A fitted model's guesses for possibly hypothetical materials (not first-principles results):

When IrRhAs2 (P21/m) is calculated with ML-DFT-HSE06, the predicted band gap is 0.00 eV.
We ran ML-DFT-r2SCAN on Si(001) covered by RhBi, with Sc segregated at the interface and found that its interface energy is -0.79 J/m².
When cubic LaMn3O12Sc4 (Im-3) is calculated with ML-r²SCAN+U and HSE06, the electronic permittivity is 4.68.
We ran ML-DFT-r2SCAN on Cu2Cd2Zn5SiS10 (Pmm2) and found that its electronic permittivity by r2SCAN is 6.11.
We ran ML-r²SCAN, quasi-harmonic to first order on IrPt2O6 (Cm) and found that its mean linear thermal expansion at 300 K by r2SCAN is 5.1 10⁻⁶/K.
We ran ML-DFT-r2SCAN on tetragonal Ge2La4N (I4/mmm) and found that its bulk modulus is 66 GPa.
When the Mo2C(101) (Pbcn)/ZnSb2O6(100) (P42/mnm) interface is calculated with ML-r²SCAN+rVV10 with HSE06 band edges (remark: this method failed a lab check), the electron barrier is -0.43 eV.
When the interface of In0.375Ga0.625As0.5625P0.4375 with Al0.8125Ga0.1875As0.8125P0.1875, pseudomorphic on GaAs(001) is calculated with ML-HSE06+SOC (remark: this method failed a lab check), the hole barrier from the first layer into the second is 0.42 eV.